Estimated by a model fitted to DFT

I4/mmm Pa(110)/P6222 NbGe2(0001) stack by estimated r²SCAN+rVV10 -> work of interfacial separation 3.43 J/m2
Pnma NiGe(011) on P42/mnm RuO2(101) by estimated r²SCAN+rVV10 -> work of interfacial separation 1.51 J/m2
Pm-3m VRh3(110) on P4/nmm CaHCl(001) by estimated r²SCAN+rVV10 (remark: this method failed a lab check: work of separation) -> work of interfacial separation 0.68 J/m2
Cmmm BiTi8O7(010)/R-3m MoB2(10-14) stack by estimated r²SCAN+rVV10 -> work of interfacial separation 2.77 J/m2
Im-3m Mo(111) on P63/mmc Ti(10-10) by estimated r²SCAN+rVV10 -> work of interfacial separation 5.4 J/m2
P63/mmc Zr3Al3C5(0001)/I4/mmm Bi2O2Se(101) stack by estimated r²SCAN+rVV10 (remark: this method failed a lab check: work of separation) -> work of interfacial separation 2.04 J/m2
Pmmm KAuO2(010)/Fm-3m LiH(100) stack by estimated r²SCAN+rVV10 -> work of interfacial separation 0.16 J/m2
I4/mmm In(001)/P2/c GdTaO4(001) stack by estimated r²SCAN+rVV10 (remark: this method failed a lab check: work of separation) -> work of interfacial separation 0.46 J/m2